ML estimates for known or invented materials (not simulated directly).

formula, space group, system, functional, surface energy [J/m²]
francium rubidium silver telluride (FrRbAg2Te2), "P-3m1, trigonal", (20-21) slab, ML-r2SCAN+rVV10, 0.40